Estimated by a model fitted to DFT

formula & space group & system & theory & remark & result \\
\hline
rock-salt MgO & - & lanthanum-vacancy pair ($\mathrm{La_{Mg}}$–$\mathrm{v_{Mg}}$) & ML-estimated HSE06 & - & binding energy ($\mathrm{La_{Mg}}^{+}$ + $\mathrm{v_{Mg}}^{-}$ ⇌ ($\mathrm{La_{Mg}}$-$\mathrm{v_{Mg}}$)$^{0}$, positive = bound) 0.96 eV \\
HfSiO$_4$ & I4$_1$/amd & gallium-germanium pair ($\mathrm{Ga_{Si}}$–$\mathrm{Ge_{Hf}}$) & surrogate HSE06 & - & binding energy ($\mathrm{Ga_{Si}}^{-}$ + $\mathrm{Ge_{Hf}}^{0}$ ⇌ ($\mathrm{Ga_{Si}}$-$\mathrm{Ge_{Hf}}$)$^{-}$, positive = bound) 0.38 eV \\
bixbyite In$_2$O$_3$ & Ia$\bar{3}$ & strontium-sodium pair ($\mathrm{Sr_{In}}$–$\mathrm{Na_{i}}$) & surrogate HSE06 & - & binding energy ($\mathrm{Sr_{In}}^{0}$ + $\mathrm{Na_{i}}^{+}$ ⇌ ($\mathrm{Sr_{In}}$-$\mathrm{Na_{i}}$)$^{+}$, positive = bound) 0.25 eV \\
tetragonal GeO$_2$ & - & calcium-vacancy pair ($\mathrm{Ca_{Ge}}$–$\mathrm{v_{O}}$) & estimated HSE06 & shallow levels aren't counted & (0/+) level relative to the valence band maximum 0.63 eV \\
Al2O3 & C2/m & As migration by the interstitial mechanism, θ-phase, charge 0 & surrogate r2SCAN & - & migration barrier 0.24 eV \\
baddeleyite-type HfO$_2$ & - & nitrogen-vacancy pair ($\mathrm{N_{O}}$–$\mathrm{v_{Hf}}$) & estimated HSE06 & - & binding energy (Fermi level at the host's own trapped hole's level, positive = bound) 3.74 eV \\
4H-SiC & P63mc & Bi on Si's site next to vanadium (V, which isn't a vacancy) on Si's site & estimated HSE06 & - & binding energy (Fermi energy at mid-gap, positive = bound) 0.27 eV \\
alpha-quartz SiO$_2$ & P3$_2$21 & arsenic substitutional on silicon adjacent to vanadium in an interstitial position & ML-estimated HSE06 & - & binding energy ($\mathrm{As_{Si}}^{-}$ + $\mathrm{vanadium_{i}}^{0}$ ⇌ ($\mathrm{As_{Si}}$-$\mathrm{vanadium_{i}}$)$^{-}$, positive = bound) 1.41 eV \\
diamond cubic Si & Fd$\bar{3}$m & gold-tin pair ($\mathrm{Au_{Si}}$–$\mathrm{Sn_{Si}}$) & ML-HSE06 & shallow levels aren't counted & (0/+) level relative to the valence band maximum 0.26 eV \\
zinc-blende CdTe & - & migration of the sulfur interstitial, q=+2 & ML-r2SCAN & - & migration barrier 0.68 eV \\
HfZrO4 & Pc & Be on Hf's site next to a vacancy of Hf, an ordered alloy & ML-estimated HSE06 & shallow levels aren't counted & (−/0) level relative to the valence band maximum 1.49 eV \\
InGaZnO$_4$ & P2/m & boron-tin pair ($\mathrm{B_{In}}$–$\mathrm{Sn_{Ga}}$), atomically ordered alloy & surrogate HSE06 & shallow levels aren't counted & (+/2+) level relative to the valence band maximum 0.02 eV \\
rhombohedral YOF & - & migration of the vanadium interstitial, q=+1 & ML-predicted HSE06 & - & migration barrier 1.96 eV \\
sinoite (Si$_2$N$_2$O) & - & tungsten-fluorine pair ($\mathrm{W_{Si}}$–$\mathrm{F_{i}}$) & ML-estimated HSE06 & shallow levels aren't counted & (3−/2−) level relative to the valence band maximum 6.17 eV \\
2H-MoS2 & P63/mmc & interstitial Co next to interstitial Na & ML-predicted HSE06 & - & binding energy ($\mathrm{Co_{i}}^{0}$ + $\mathrm{Na_{i}}^{+}$ ⇌ ($\mathrm{Co_{i}}$-$\mathrm{Na_{i}}$)$^{+}$, positive = bound) -0.01 eV \\
diamond-cubic C & - & carbon-vacancy-assisted migration of carbon-site selenium, q=-2 & estimated r2SCAN & - & migration barrier 8.48 eV \\